To the reader: each result here is what a machine-learned model estimates the named functional would give, not a calculation or measurement. Some random noise has been added.

The predicted pair dissociation energy (energy needed to split the neutral pair into isolated neutral defects) for Au at a site normally held by Ge paired with the Be_Ge substitutional defect at nearest-neighbour distance in germanium, using ML-HSE06, is about 0.8 eV.
ML-HSE06 pair dissociation energy (energy needed to split the neutral pair into isolated neutral defects) for substitutional Bi on the O site next to an interstitial Au atom in HfZrO4: 1.37 eV.
Density functional theory with ML-r2SCAN puts the interfacial segregation energy for Be on a host lattice site at the Ge(001) face beneath a layer of Sb (arsenic type) (remark: an idealized interface) at -1.0 eV.
The ML-r2SCAN+rVV10 interfacial work of separation for γ-LiAlO2-type LiAlO2(100) coated with CoAl(110), with 1/4 ML of C at the boundary (remark: this method failed a lab check: a work of adhesion's change between two substrates) is 0.6 J/m².
Turning to the nearest-neighbour configuration of Se at a site normally held by Ge and substitutional Cu on the Ge site in SiGe (F-43m), the ML-HSE06 defect binding energy (pair and separate parts all uncharged, positive means bound) amounts to 1.49 eV.
The pair dissociation energy (energy needed to split the neutral pair into isolated neutral defects) that ML-HSE06 assigns to the Au interstitial and Bi substituting for C in adjacent positions in the 4H-SiC lattice is about 2.7 eV.
Our ML-r2SCAN estimate of the interface segregation energy (lowest-energy interface site minus semiconductor bulk site) for the PdSi (MnP type)/Si(110) heterointerface hosting interstitial Mn (remark: an idealized interface) is -1.2 eV.
For reference, the ML-HSE06 binding energy (drop in energy from two distant neutral defects to one neutral pair) for BeO with Te occupying one O site sitting right next to an interstitial Cl atom is 0.19 eV.
The ML-r2SCAN result for the minimum segregation energy (interface minus semiconductor interior, at the most favourable site) of a single Bi atom replacing Si sitting between the HfN film and the SiGe(110) surface (remark: an idealized interface) is about -1.6 eV.
